# Estimates from a network trained on simulations (not first-principles results)

We ran ML-r²SCAN+rVV10 on zinc sulfide (10-10) (P6_3mc) [4H polytype] covered by PtCoO2(01-12) (R-3m) (remark: this method failed a lab check) and found that its interfacial work of separation is 0.90 J/m^2.

We ran ML-r²SCAN on Bi6Au7CoAs10 (space group R-3) and found that its shear modulus μ is 28.5 GPa.